Crystal  Method  Remark  Adhesion energy Wad (capped at twice the metal's surface energy) [J m-2]
Ce(001)–Mg-terminated KMgF3(001) interface  ML-r2SCAN+rVV10  this method failed a lab check  0.62
Pt(111)–Sr2TiO4(001) interface  ML-r2SCAN+rVV10  this method failed a lab check  1.20
Mg(0001)–B-terminated ReB2(0001) interface  ML-r2SCAN+rVV10  this method failed a lab check  1.36
NiAl(110)–BeAl2O4(100) interface  ML-r2SCAN+rVV10  this method failed a lab check  1.54
Re(0001)–La2SiO5(−101) interface  ML-r2SCAN+rVV10  this method failed a lab check  1.24
CoAl(110)–TiN(110) interface  ML-r2SCAN+rVV10  this method failed a lab check  3.17
Pd(001)–Ta-terminated tungsten carbide-type TaN(10−11) interface  ML-r2SCAN+rVV10  this method failed a lab check  4.30
RuAl(110)–Li2CO3(001) interface  ML-r2SCAN+rVV10  this method failed a lab check  0.454
Ni(001)–V2C(111) interface  ML-r2SCAN+rVV10  this method failed a lab check  4.28
Ru(0001)–LiGaO2(010) interface  ML-r2SCAN+rVV10  this method failed a lab check  1.70
Sb(0001)–SnO2-terminated BaSnO3(001) interface  ML-r2SCAN+rVV10  this method failed a lab check  0.62
La(111)–Ti-terminated Ti3SiC2(0001) interface  ML-r2SCAN+rVV10  this method failed a lab check  1.77